# Output of a DFT surrogate for possibly hypothetical materials

When the Ga₂AsP/a-Hf₀.₇Dy₀.₃O₁.₈₅ interface is calculated with ML-r²SCAN with hybrid band edges (remark: a learned potential made the glass; this method failed a lab check; 4f levels left out), the conduction band offset (insulator relative to the semiconductor) is 1.67 eV.
We ran ML-r²SCAN+rVV10 with HSE06 band edges on monolayer Bi₂Te₃ in contact with Rh(111) (remark: this method failed a lab check) and found that its ΦBn is -0.59 eV.
We ran ML-DD-RSH-CAM on a missing As atom in ordered ZnGeAs₀.₅Sb₁.₅ in C2, #5 (remark: further charges may be stable) and found that its (0/-) level relative to the valence band maximum is 0.06 eV.
When Sr₂GeO₄ in I4/mmm, #139 is calculated with ML-DFT-r2SCAN (remark: without LO-TO splitting), the highest phonon wavenumber at q = 0 (without LO–TO splitting) is 641 cm⁻¹.
When glassy B–Si–Ba–O–N (19.9 at.% B, 10.6 at.% Si, 10.2 at.% Ba, 55.8 at.% O and 3.6 at.% N) is calculated with ML-r²SCAN with HSE06's shift (remark: a learned potential made the glass; this method failed a lab check), the estimated E_Tauc is 6.00 eV.
When Pt2Ho2O7 in Fd-3m is calculated with ML-DFT-r2SCAN, the effective mass of electrons is 1.05 m_e.
When RbNaCuSi₄O₁₀ in P6̄2c, #190 is calculated with ML-DFT-r2SCAN, the estimated energy band gap is 1.65 eV.
We ran ML-DFT-r2SCAN on SrSi₁₀WN₁₆ in Pmma, #51 (temperature: 300) and found that its isotopically pure average lattice thermal conductivity at room temperature (r2SCAN, BTE) is 8.1 W/mK.
We ran ML-r²SCAN+rVV10 on glassy In–La–Ga–Zn–O (15.8 at.% In, 10 at.% La, 7.9 at.% Ga, 7.9 at.% Zn and 58.4 at.% O) (remark: a learned potential made the glass) and found that its energy of formation is -2.26 eV/atom.
We ran ML-DFT-r2SCAN on Ga₆SnBi₁₂O₂₉ in C2/m, #12 (remark: without LO-TO splitting) and found that its highest phonon wavenumber at q = 0 (without LO–TO splitting) is 720 cm⁻¹.
We ran ML-DFT-r2SCAN on amorphous P63Nb31Cu6 oxide (remark: a learned potential made the glass) and found that its static relative permittivity is 10.3.
When C₅H₁₈N₂O₂₁Se₆Sc₃ in P1, #1 is calculated with ML-DFT-HSE06, the estimated energy band gap is 4.29 eV.